Estimates, from a fitted model

# ML-estimated highest phonon frequency [cm⁻¹]
Rb2AgBiCl6 = 276
Na2CaZrTi2O7F2 [P21/c] = 833
NiO2Rb3 = 520
Ca2NiTeO6 = 743
NbTe4S = 312
Ni7SbO12 = 652
AlVO4 = 1017
Ce3SbO3 = 431